Estimated by a model fitted to DFT

Compound  System  Theory  Result
3C-SiC  nearest-neighbor pair of a Br atom occupying a C site and Al replacing a Si atom  surrogate HSE06  binding energy (attraction positive) for Al_Si(-1) + Br_C(+3) → Al_Si–Br_C(+2) 2.01 eV
m-HfO2  nearest-neighbour pair of an interstitial C atom and a single Ag atom replacing Hf  ML-HSE06  energy gain upon Ag_Hf(-3) + C_i(-2) → Ag_Hf–C_i(-5) -0.6 eV